Properties predicted by machine learning for possibly hypothetical materials:

Formula, Symmetry, Functional, Predicted Eg [eV]
rhombohedral Ba3S6TlU, "R-3c, no. 167", ML-HSE06, 2.21
triclinic C26H28CoZr4O12, "P-1, no. 2", ML-HSE06, 3.35